Surrogate-model predictions for materials that may not exist (not simulated directly).

Compound  Space group  Functional  Remark  Result
SrRhF₆  No. 148  ML-r2SCAN  -  mean electron effective mass 19.0 m_e
Pb₀.₅Ba₀.₅GeO₃–Pb₀.₅Ba₀.₅ZrO₃ heterointerface (substrate: KNbO₃(001))  -  an ML model of a dielectric-dependent hybrid with spin–orbit coupling  this method failed a lab check  hole barrier from the first layer into the second -0.16 eV